Surrogate-model predictions

With ML-estimated r2SCAN+rVV10, we obtain for tetragonal AgAuF4(110) covered by orthorhombic CrB(111) (remark: this method failed a lab check: work of separation) a work of separation of 1.4 J/m².